# Approximate values from a learned model

## O8 Ta2 W1 [Pma2]
ML-r2SCAN results
mh*: 3.1 m₀

## Cd(0001) on top of BaO(001)
ML-r2SCAN+rVV10 with HSE06 band edges results
ΦBn: 1.4 eV